1. SnZnNaSb (P61): ML-r2SCAN meta-GGA G 21.2 GPa
2. RuInSe4 (Pmn21): ML-r2SCAN meta-GGA G 28.1 GPa
3. YCa2RbTe4 (P2/m): ML-r²SCAN+rVV10 G 22.2 GPa
4. Tc4Fe3Zn2 (P-1): ML-r2SCAN meta-GGA G 77 GPa
5. CrLu2BiS6 (C2/c): ML-r2SCAN meta-GGA G 32.5 GPa
6. Co3Hf2Y (P4/mmm): ML-DFT (PBEsol) G 64 GPa
7. Ga2PtLa (Immm): ML-r2SCAN meta-GGA G 41.6 GPa
8. TlPb2CeBr8 (P2/m): ML-r²SCAN+U G 6.8 GPa
9. Cu6Fe3Mn3Sc4Mg2 (R-3m): ML-r2SCAN meta-GGA G 47.3 GPa
10. Zr2VZnGe2Pt2 (P4/mmm): ML-r2SCAN meta-GGA G 63 GPa
11. Cu6ZnAl3 (P3m1): ML-r2SCAN meta-GGA G 56 GPa
12. PdNi2B (Cmcm): ML-r2SCAN meta-GGA G 68 GPa